These calculated values have been blurred a little, so none is exact

According to approximate hybrid DFT (HSE06), a complex of a substitutional B dopant and Mn in an interstitial position (B_Si–Mnᵢ) in Si has a binding energy (positive if they attract) (Fermi level at the valence band's top) of 1.03 eV.

According to approximate hybrid DFT (HSE06), a complex of a vacancy on the O sublattice and a vacancy on the O sublattice (VO–VO) in ZnO has a binding energy (positive if they attract) (v_O(0) + v_O(0) → v_O–v_O(0)) of 0.2 eV.